Machine-learning estimates for known or invented materials:

ML-r2SCAN+rVV10 predicts that the (010) surface of KAg3Te2 in C2/m (from the bulk band edges) has an ionization potential of 4.53 eV.

ML-HSE06 predicts that the (001) surface of Li2ZnO2 in C2/m (from the bulk band edges) has an ionization potential of 5.58 eV.

ML-r2SCAN+rVV10 predicts that the (21-30) surface of Mg$_{3}$BeSi$_{6}$As$_{6}$P$_{2}$ in #176 (from the bulk band edges) has an ionization potential of 5.23 eV.

ML-r2SCAN predicts that the (103) surface of SrFe$_{2}$As$_{2}$ in #139 (from the bulk band edges) has an ionization potential of 3.86 eV.

ML-r2SCAN predicts that the (100) surface of ordered Ba$_{0.75}$Sr$_{0.25}$HfO$_{3}$ in #107 (from the bulk band edges) has an ionization potential of 5.33 eV.

ML-HSE06 predicts that the (100) surface of KH$_{2}$PO$_{4}$ in #43 (from the bulk band edges) has an ionization potential of 8.35 eV.

ML-HSE06 gives the (041) surface of CoSbO4 in Cmmm (from the bulk band edges) an ionization potential of 8.41 eV.

ML-r2SCAN predicts that the (10-11) surface of ordered NaIn$_{0.5}$Ga$_{0.5}$O$_{2}$ in #164 (from the bulk band edges) has an ionization potential of 5.02 eV.

ML-r2SCAN gives the (0001) surface of Ba4RuO6 in R-3c (from the bulk band edges) an ionization potential of 1.94 eV.

ML-r2SCAN+U predicts that the (010) surface of SnVO(AsO$_{4}$) in #2 (from the bulk band edges) has an ionization potential of 5.23 eV.

ML-HSE06 predicts that the (010) surface of Cu$_{3}$Al$_{4}$O$_{8}$ in #14 (from the bulk band edges) has an ionization potential of 6.16 eV.

ML-HSE06 predicts that the (111) surface of ZnAl2O4 in Fd-3m (from the bulk band edges) has an ionization potential of 5.46 eV.